Predictions of a model fitted to DFT for possibly hypothetical materials (not first-principles results)

With ML-r2SCAN with HSE06 band edges, we obtain for a selenium monovacancy in Ga5As3Se3 (No. 25) (Δμ at the growth limit of lowest defect ΔHf) (remark: further charges may be stable) a formation energy for EF in the middle of the band gap of 1.3 eV.
Calculations on Pbam Ti9Se2(010) on Pnma Sb2S3(100) with ML-r2SCAN+rVV10 with HSE06 band edges (remark: this method failed a lab check) yield an n-SBH of 0.5 eV.
Calculations on Au3Zr on amorphous SiO2 with ML-r²SCAN (remark: a learned potential made the glass; this method failed a lab check) yield an EWF of 4.3 eV.
With ML-r2SCAN+rVV10, we obtain for amorphous H48Ti25C27 at 2.169 g/cm³ (remark: a learned potential made the glass) an E of 168 GPa.
Calculations on amorphous Zr oxynitride with 73% N with ML-r²SCAN (remark: a learned potential made the glass) yield a static k value of 31.
With ML-r²SCAN, we obtain for Ca5MnTe6 (No. 12) (remark: without LO-TO splitting) a highest Γ-point phonon frequency of 205 cm-1.
Calculations on P213 RhSi(100) on P63mc Ru7B3(10-10) with ML-r2SCAN+rVV10 (remark: this method failed a lab check) yield a work per unit area to separate the interface into two free surfaces of 4.0 J/m^2.
With ML-r2SCAN with HSE06's shift, we obtain for amorphous Si83La17 oxynitride with 30% N (remark: a learned potential made the glass; this method failed a lab check) a predicted optical band gap Eg from the Tauc plot of 5.2 eV.